In₃O₃(PO₄) (space group No. 160) by ML-r2SCAN shifted to the HSE06 gap → index of refraction along c at a wavelength of 589 nm 1.81
Cu2CdGeO4 (space group I-42m) by ML-r2SCAN+rVV10 → cohesive energy per atom 4.25 eV atom⁻¹
Cs₂Zn(SeO₃)₂ (space group No. 166) by ML-r2SCAN shifted to the HSE06 gap → direct-transition absorption onset at α = 1 × 10⁴ cm⁻¹ 5.91 eV
MoIrPt₂ (space group No. 12) by ML-r2SCAN → interband part of Im ε(ω) at a photon energy of 0.5 eV 112
SrZnPdF₆ (space group No. 149) by ML-r2SCAN → valence-band separation Ev1 − Ev2 0.004 eV
CaGa₃AlThN₆ (space group No. 1) by ML-PBEsol, of the electrons alone, at long wavelengths → refractive index n 2.56
Cs₂K₂CdAs₂ (space group No. 166) by ML-r2SCAN+rVV10 → mh* (ab plane) 1.85 m_e
C₂H₆S₂ (space group No. 43) by ML-HSE06 → estimated minimum vertical gap between the valence and conduction bands 4.80 eV